Calculated results with some random noise added

According to approximate HSE06, a chlorine–zirconium defect pair (ClO–ZrGa) in monoclinic gallium oxide (remark: the host may rearrange around Cl_O–Zr_Ga(0); at or just beyond a band edge in HSE06) has a transition level ε(2+/0) measured from the VBM of 4.49 eV.